Estimates for ideal, clean interfaces

Formula; Method; Remark; Interfacial work of separation [J m⁻²]
sodium chloride (100) (Fm-3m)/silver oxide (110) (Pn-3m); ML-estimated r²SCAN+rVV10; -; 0.65
Ti2GaC(0001) (P63/mmc)/palladium monosilicide (111) (Pnma); ML-estimated r²SCAN+rVV10; -; 4.38
cobalt(111) (Fm-3m)/cuprous oxide (110) (Pn-3m); ML-estimated r²SCAN+rVV10; this method failed a lab check: work of separation; 2.26
tungsten disilicide (001) (I4/mmm)/BaAgP(10-10) (P63/mmc); ML-estimated r²SCAN+rVV10; this method failed a lab check: work of separation; 1.3